According to ML-DFT-r2SCAN, trigonal AlF6HgLi (space group P-31c) (remark: without LO-TO splitting) has an ω_max(Γ) of 631 cm-1.
According to ML-r²SCAN+U, tetragonal AgF6MgV (space group P4_2nm) (remark: without LO-TO splitting) has an ω_max(Γ) of 579 cm-1.
At the ML-DFT-r2SCAN level, Ca2SnC6O6N6 (space group R-3) (remark: without LO-TO splitting) shows an ω_max(Γ) of 1704 cm-1.
At the ML-r²SCAN+U level, trigonal CoCrCu2O4 (space group P-3m1) (remark: without LO-TO splitting) shows an ω_max(Γ) of 745 cm-1.
At the ML-DFT-r2SCAN level, monoclinic Ca3Co2Ge4O14 (space group C2) (remark: without LO-TO splitting) shows an ω_max(Γ) of 826 cm-1.
According to ML-DFT-r2SCAN, rhombohedral FOY (space group R-3m) (remark: without LO-TO splitting) has an ω_max(Γ) of 507 cm-1.
At the ML-DFT-r2SCAN level, monoclinic Ag2Na2S4Zr (space group C2/m) (remark: without LO-TO splitting) shows an ω_max(Γ) of 311 cm-1.
At the ML-DFT-r2SCAN level, rhombohedral IrZn (space group R-3m) (remark: without LO-TO splitting) shows an ω_max(Γ) of 232 cm-1.
At the ML-DFT-r2SCAN level, Sr3Pt4Cd7 (space group C2/m) (remark: without LO-TO splitting) shows an ω_max(Γ) of 164 cm-1.
According to ML-DFT-r2SCAN, orthorhombic HoPS (space group Pnma) (remark: without LO-TO splitting) has an ω_max(Γ) of 409 cm-1.
At the ML-PBEsol+U level, monoclinic Cl2CuO3W (space group P2_1/m) (remark: without LO-TO splitting) shows an ω_max(Γ) of 953 cm-1.
At the ML-DFT-r2SCAN level, tetragonal Bi3MgNa3O7 (space group P4_2/mmc) (remark: without LO-TO splitting) shows an ω_max(Γ) of 623 cm-1.
At the ML-r²SCAN+U level, orthorhombic Bi3NbO7 (space group P2_12_12_1) (remark: without LO-TO splitting) shows an ω_max(Γ) of 830 cm-1.
According to ML-DFT-r2SCAN, monoclinic K5PaSe5 (space group C2/m) (remark: without LO-TO splitting) has an ω_max(Γ) of 202 cm-1.
At the ML-DFT-r2SCAN level, tetragonal Pd2Sc2Y (space group P4/mbm) (remark: without LO-TO splitting) shows an ω_max(Γ) of 215 cm-1.
According to ML-DFT-r2SCAN, orthorhombic Al4Sb2Te3 (space group Imm2) (remark: without LO-TO splitting) has an ω_max(Γ) of 364 cm-1.
At the ML-r²SCAN+rVV10 level, orthorhombic BrClF4I2Pb4 (space group P2_12_12) (remark: without LO-TO splitting) shows an ω_max(Γ) of 313 cm-1.
According to ML-DFT-r2SCAN, Ca10Al3Zn7As3 (space group Fdd2) (remark: without LO-TO splitting) has an ω_max(Γ) of 303 cm-1.
At the ML-DFT-r2SCAN level, Sc9Al3Si7 (space group I41/amd) (remark: without LO-TO splitting) shows an ω_max(Γ) of 426 cm-1.
According to ML-DFT-r2SCAN, cubic Fe2GeZr (space group Fm-3m) (remark: without LO-TO splitting) has an ω_max(Γ) of 263 cm-1.
According to ML-DFT-r2SCAN, KAl(CrO4)2 (space group C2/m) (remark: without LO-TO splitting) has an ω_max(Γ) of 1050 cm-1.
According to ML-r²SCAN+U, triclinic Mg3O15Sc2V5 (space group P-1) (remark: without LO-TO splitting) has an ω_max(Γ) of 719 cm-1.
According to ML-DFT-r2SCAN, tetragonal AgInMg2S4 (space group I-42m) (remark: without LO-TO splitting) has an ω_max(Γ) of 347 cm-1.
At the ML-DFT-r2SCAN level, GdTiSbO6 (space group P-31c) (remark: without LO-TO splitting) shows an ω_max(Γ) of 717 cm-1.